| Compound | Space group | Method | Result |
|---|---|---|---|
| TlLiCeSe3 (thallium lithium cerium selenide) | P-1 | ML-r²SCAN+rVV10 shifted to the HSE06 gap | direct absorption coefficient at 589 nm 12.3 per μm |
| In3SBr7 | P3m1 | ML-r²SCAN+rVV10 | effective mass of holes in the c direction 3.5 m_0 |